A fitted model's guesses for materials that may not exist (not simulated directly).

## amorphous Sn₄₄Si₅Se₅₁
ML-DFT-HSE06 results
remark: a learned potential made the glass
predicted electronic gap not counting tail states: 1.82 eV

## amorphous Ta₇₂Te₂₈ (ρ = 2.579 g/cm³)
ML-r2SCAN+rVV10 results
remark: a learned potential made the glass
elastic modulus: 114 GPa